Machine-learning estimates, not calculations

ML-r²SCAN+rVV10 gives a film of Au(111) on rutile-type GeO2(101) (remark: this method failed a lab check: a work of adhesion's change between two substrates) a work of interfacial separation per unit area of 0.75 J m-2. ML-r²SCAN+rVV10 predicts that Ba5Ta4O15(0001) (P-3m1) on an OsP2(010) (Pnnm) substrate has an interface separation energy of 0.41 J m-2. ML-r²SCAN+rVV10 predicts that Nb2Se3(10-1) (P21/m) on a Lu2Sn2O7(110) (Fd-3m) substrate (remark: this method failed a lab check: work of separation) has an interface separation energy of 1.04 J m-2. ML-r²SCAN+rVV10 gives LaH2(111) (Fm-3m) on a Pd3Sn(100) (Pm-3m) substrate an interface separation energy of 2.9 J m-2.